# A fitted model's guesses (not calculations)

Compound  Space group  Method  Result
K2GaSb2  Pnma, orthorhombic  ML-r2SCAN+rVV10 shifted to the HSE06 gap  birefringence at 589 nm 1.3
Ir3Si2  P-6m2, hexagonal  ML-r2SCAN meta-GGA  E_coh with spin-orbit coupling 6.2 eV/atom
Ta4Nb3V3MoAu  Pm  ML-r2SCAN meta-GGA  rms band velocity at the Fermi level 3.0 ×10⁵ m/s
Cd2Zn2Te3Se  Cmm2, orthorhombic  ML-r2SCAN meta-GGA  energy separation between the two highest valence bands 0.00 eV